{"formula": "orthorhombic CdH28C27N8", "sg": "Cmc21, no. 36", "case": "temperature: 300", "xc": "ML-r²SCAN", "isotopically pure average lattice thermal conductivity at 300 K (r2SCAN, BTE) [W/m·K]": 1.08}
{"formula": "monoclinic Zn3TlGaO6", "sg": "Cm, no. 8", "xc": "ML-r²SCAN", "hole effective mass mh* [m₀]": 2.35}